ML-r2SCAN gives As4S4 (P21/c) an average electron effective mass of 0.9 m_e.

ML-r2SCAN predicts that Zn₃SnHg₃Se₈ (P2₁2₁2) has an average electron effective mass of 0.09 m_e.

ML-r2SCAN+rVV10 gives YSiTe₃ (R-3) an average electron effective mass of 0.5 m_e.

ML-r2SCAN+rVV10 predicts that Cu₃ScS₃ (I222) has an average electron effective mass of 1.0 m_e.

ML-r2SCAN+rVV10 gives ordered Ge₀.₀₆₂₅Si₀.₉₃₇₅C (Pmm2) an average electron effective mass of 0.4 m_e.

ML-r2SCAN gives Y₂OTe₂ (Ibam) an average electron effective mass of 0.4 m_e.

ML-r2SCAN+rVV10 predicts that Ba4AsPH2 (Cc) has an average electron effective mass of 0.8 m_e.

ML-r2SCAN+rVV10 gives C14H9ClN4O2 (P21) an average electron effective mass of 8 m_e.

ML-r2SCAN gives Mg3ZnTi4O12 (P21/c) an average electron effective mass of 4 m_e.

ML-r2SCAN gives Fr₂CsMg₂F₇ (I4/mmm) an average electron effective mass of 0.4 m_e.

ML-r2SCAN+rVV10 gives ZnMnIn4S8 (Cm) an average electron effective mass of 0.22 m_e.

ML-r2SCAN gives MnAg2MoO6 (Pnma) an average electron effective mass of 1.8 m_e.